Task: estimate the ML-r2SCAN meta-GGA result for Y₅MgNb₂Tc₄ (I4/mmm).
Answer: lowest of the three principal unscreened plasma energies 2.33 eV